These calculated values have been blurred a little, so none is exact

When a pair made of a Ge substitutional on Al and a Hf substitutional on Al (Ge_Al–Hf_Al) in α-Al2O3 is calculated with approximate HSE, the binding energy (positive if they attract) (Ge_Al(-1) + Hf_Al(+1) → Ge_Al–Hf_Al(0)) is 0.9 eV.
We ran approximate HSE on Sb on Si's site next to interstitial O in diamond cubic Si (space group Fd-3m) and found that its binding energy (positive if they attract) (Sb_Si(+1) + O_i(0) → Sb_Si–O_i(+1)) is -0.03 eV.
We ran approximate HSE on a pair made of an O substitutional on N and a Si substitutional on Al (O_N–Si_Al) in AlN and found that its binding energy (positive if they attract) (O_N(-1) + Si_Al(+1) → O_N–Si_Al(0)) is 1.21 eV.
We ran approximate HSE on a pair made of an Al substitutional on La and the H interstitial (Al_La–H_i) in hexagonal La2O3 (space group P-3m1) and found that its binding energy (positive if they attract) (between neutral defects) is 1.67 eV.
We ran approximate r²SCAN on interstitial Sn diffusion in polar orthorhombic HfO2 (q = 0) and found that its migration barrier (along [1 0 0]) is 1.7 eV.
We ran approximate HSE on a pair made of a Ga substitutional on Hf and a La substitutional on Zr (Ga_Hf–La_Zr) in HfZrO4 (space group Pc) (an ordered alloy) (remark: the host may rearrange around Ga_Hf–La_Zr(0)) and found that its binding energy (positive if they attract) (Ga_Hf(0) + La_Zr(0) → Ga_Hf–La_Zr(0)) is 1.3 eV.
We ran approximate HSE on F on C's site next to N on C's site in 4H-SiC (space group P63mc) and found that its transition level above valence band (0/-1) is 3.15 eV.
When a pair made of an Al substitutional on Si and a C substitutional on N (Al_Si–C_N) in beta-Si3N4 is calculated with approximate HSE, the binding energy (positive if they attract) (Fermi level at mid-gap) is -0.86 eV.
When a pair made of an As substitutional on Si and a Hf substitutional on Si (As_Si–Hf_Si) in α-quartz SiO2 (space group P3221) is calculated with approximate HSE, the binding energy (positive if they attract) (Fermi level at mid-gap) is 0.11 eV.
When interstitial O diffusion in hexagonal BN (q = 0) is calculated with approximate HSE, the migration barrier (within the (0 0 1) plane) is 0.99 eV.
When diffusion of O-site Cl via O vacancies in α-quartz GeO2 (q = +3) is calculated with approximate r²SCAN (remark: The guest and the vacancy have formal charges of one sign, so they may repel, and be kept together only by the definition), the migration barrier (along [0 0 1]) is 2.84 eV.
When a pair made of a Mg substitutional on Ga and the H interstitial (Mg_Ga–H_i) in GaN is calculated with approximate HSE, the binding energy (positive if they attract) (between neutral defects) is 4.17 eV.
We ran approximate HSE on a pair made of a Ca substitutional on Ga and a Li substitutional on Ga (Ca_Ga–Li_Ga) in β-Ga2O3 (remark: the host may rearrange around Ca_Ga–Li_Ga(+1)) and found that its transition level above valence band (+1/0) is 0.69 eV.
We ran approximate r²SCAN on interstitial H diffusion in tetragonal ZrO2 (q = +1) and found that its migration barrier (in all three dimensions) is 0.32 eV.